Learned estimates of DFT results (not simulated directly).

1. tetragonal Al2Ga5Co2Sn5 (space group P4/mbm): ML-r²SCAN K_0 77 GPa